Estimates for ideal, clean interfaces

Q: What does estimated r2SCAN+rVV10 give for the orthorhombic AgCuS(010)/cubic GaAs(100) interface?
A: The work of separation is 1.29 J/m².

Task: estimate the estimated r2SCAN+rVV10 result for Cmcm TaB(010) on Pnnm Zr2Se(010).
Answer: work of separation 3.95 J/m²

Q: What does estimated r2SCAN+rVV10 give for P-3m1 PtTe2(0001) on R-3m Th3N4(0001) (remark: this method failed a lab check: work of separation)?
A: The work of separation is 0.74 J/m².

Q: What does estimated r2SCAN+rVV10 give for the hexagonal ThIr<sub>5</sub>(0001)/hexagonal AlTi<sub>4</sub>N<sub>3</sub>(0001) interface?
A: The work of separation is 6.95 J/m².

Task: estimate the estimated r2SCAN+rVV10 result for P63/mmc Hf(10-10) on P-3m1 Ta2C(0001).
Answer: work of separation 4.7 J/m²

Q: What does estimated r2SCAN+rVV10 give for the monoclinic MoO<sub>2</sub>(010)/cubic LaS(100) interface?
A: The work of separation is 1.9 J/m².

Task: estimate the estimated r2SCAN+rVV10 result for the Zr(0001)/B-ended aluminium diboride-structured ZrB<sub>2</sub>(0001) interface (remark: this method has passed no lab check, and failed one on pairs that react).
Answer: work of separation 7.97 J/m²

Task: estimate the estimated r2SCAN+rVV10 result for the rhombohedral Ni<sub>3</sub>S<sub>2</sub>(10-11)/cubic BeTe(100) interface (remark: this method failed a lab check: work of separation).
Answer: work of separation 1.29 J/m²

Task: estimate the estimated r2SCAN+rVV10 result for Fm-3m Ir(100) on P-6m2 ZrTe(11-20).
Answer: work of separation 3.66 J/m²

Q: What does estimated r2SCAN+rVV10 give for Im-3m Li(110) on P42/m La2Pd2O5(100) (remark: this method failed a lab check: work of separation)?
A: The work of separation is 1.95 J/m².

Q: What does estimated r2SCAN+rVV10 give for P63/mmc Zn(10-10) on P-3m1 Co2AlSi2(01-11)?
A: The work of separation is 2.01 J/m².

Task: estimate the estimated r2SCAN+rVV10 result for P63/mmc RhTe(10-11) on R-3m RbTmO2(10-11) (remark: this method failed a lab check: work of separation).
Answer: work of separation 0.76 J/m²

Task: estimate the estimated r2SCAN+rVV10 result for Pm-3m MgAu(111) on R-3m RbTbS2(10-14) (remark: this method failed a lab check: work of separation).
Answer: work of separation 0.9 J/m²

Task: estimate the estimated r2SCAN+rVV10 result for the tetragonal MoO<sub>2</sub>(101)/rhombohedral MoS<sub>2</sub>(0001) interface (remark: this method failed a lab check: work of separation).
Answer: work of separation 0.66 J/m²

Task: estimate the estimated r2SCAN+rVV10 result for the hexagonal Tb(0001)/hexagonal AlN(0001)A interface (remark: this method failed a lab check: work of separation).
Answer: work of separation 3.87 J/m²

Q: What does estimated r2SCAN+rVV10 give for Tl(0001) on LiTaO3(11−20) (lithium niobate structure) (remark: this method failed a lab check: a work of adhesion's change between two substrates)?
A: The work of separation is 0.47 J/m².

Task: estimate the estimated r2SCAN+rVV10 result for the rhombohedral RbDyO<sub>2</sub>(0001)/4H SiC(0001)A interface.
Answer: work of separation 0.5 J/m²

Q: What does estimated r2SCAN+rVV10 give for F-43m BN(110) on Fm-3m NaBr(110)?
A: The work of separation is 0.27 J/m².

Q: What does estimated r2SCAN+rVV10 give for P42/nmc ZrO2(100) on F-43m CuI(110)?
A: The work of separation is 0.52 J/m².

Q: What does estimated r2SCAN+rVV10 give for the tetragonal Ti<sub>5</sub>Se<sub>4</sub>(100)/orthorhombic Fe<sub>3</sub>Al<sub>2</sub>Si<sub>4</sub>(010) interface?
A: The work of separation is 2.12 J/m².

Q: What does estimated r2SCAN+rVV10 give for the orthorhombic BaPd(010)/tetragonal Cu<sub>2</sub>HgGeS<sub>4</sub>(110) interface (remark: this method failed a lab check: work of separation)?
A: The work of separation is 1.65 J/m².

Task: estimate the estimated r2SCAN+rVV10 result for the cubic Pt(100)/cubic NiSi<sub>2</sub>(110) interface.
Answer: work of separation 4.47 J/m²

Task: estimate the estimated r2SCAN+rVV10 result for the cubic Ti<sub>3</sub>InN(110)/cubic ZnTe(100) interface (remark: this method failed a lab check: work of separation).
Answer: work of separation 2.42 J/m²

Q: What does estimated r2SCAN+rVV10 give for the cubic Li(100)/cubic Gd<sub>2</sub>Ti<sub>2</sub>O<sub>7</sub>(100) interface (remark: this method failed a lab check: work of separation)?
A: The work of separation is 1.93 J/m².